cubic ScNiF (F-43m, No. 216)
functional: ML-r2SCAN
remark: without LO-TO splitting
highest-frequency Γ mode without LO–TO splitting: 353 cm⁻¹

KLiMn2Si4O12 (C2/m)
functional: ML-r2SCAN+U
remark: without LO-TO splitting
highest-frequency Γ mode without LO–TO splitting: 1122 cm⁻¹

triclinic AcSbS₃ (P-1, No. 2)
functional: ML-r2SCANh
remark: without LO-TO splitting
highest-frequency Γ mode without LO–TO splitting: 355 cm⁻¹

Y2CoB6 (Pbam)
functional: ML-r2SCAN
remark: without LO-TO splitting
highest-frequency Γ mode without LO–TO splitting: 904 cm⁻¹